Compound  Space group  System  Theory  Median mean free path (MFP) of heat-conducting phonons [nm]
PtNiF₆  R3̄  at 300 K  ML-r2SCAN+U  38
Ce2N2O  P63/mmc  at 300 K  ML-DFT (r2SCAN)  36.2
Ti₂N₂S  Immm  at 300 K  ML-DFT (r2SCAN)  37
InCu₂BSe₄  I4̄2m  at 300 K  ML-DFT (r2SCAN)  102
MgGa2SnO6  C2/c  at 300 K  ML-DFT (r2SCAN)  89
SnMgAsP  I2₁2₁2₁  at 300 K  ML-DFT (r2SCAN)  241
Al2In2Se4O  Imm2  at 300 K  ML-r2SCAN+rVV10  27.4
SbAsS₃  Pnma  at 300 K  ML-r2SCAN+rVV10  11.6
Ni₃GaK₄F₁₃  C2  at 300 K  ML-r2SCAN+U  9.4
NaLiS2  P-1  at 300 K  ML-r2SCAN+rVV10  8.6
AlOBr  C2/m  at 300 K  ML-r2SCAN+rVV10  19.7
Y₃NBr₆  P1̄  at 300 K  ML-DFT (r2SCAN)  6.6